# Predictions of a model fitted to DFT for real and hypothetical materials (not first-principles results)

We ran ML-r²SCAN+rVV10 on PbFCl-type BaHBr(001)/β-K2SO4-type Rb2ZnBr4(010) (remark: this method failed a lab check) and found that its work of separation is 0.28 J/m².

We ran ML-r²SCAN+rVV10 on Fm-3m BaF2(110) on Pmc21 ScAlN2(100) [wurtzite (11-20)] (remark: this method failed a lab check) and found that its work of separation is 1.11 J/m².

We ran ML-r²SCAN+rVV10 on orthorhombic Ag3Sn(100)/hexagonal K3Sb(0001), coincidence cell 2 (remark: this method failed a lab check) and found that its work of separation is 0.59 J/m².

When fcc Cu(111)/β-WP2(010), coincidence cell 3 is calculated with ML-r²SCAN+rVV10 (remark: this method failed a lab check), the work of separation is 2.17 J/m².

We ran ML-r²SCAN+rVV10 on cubic LaZn(111)/orthorhombic IrSi(011) (remark: this method failed a lab check) and found that its work of separation is 3.20 J/m².

When rhombohedral MgPSe3(0001)/4H SiC(10-10) is calculated with ML-r²SCAN+rVV10 (remark: this method failed a lab check), the work of separation is 0.57 J/m².

We ran ML-r²SCAN+rVV10 on hexagonal MoN(10-10)/cubic AlP(110) (remark: this method failed a lab check) and found that its work of separation is 1.93 J/m².

When Pm-3m SrZrO3(110) on P42/mnm CoF2(100) is calculated with ML-r²SCAN+rVV10 (remark: this method failed a lab check), the work of separation is 1.81 J/m².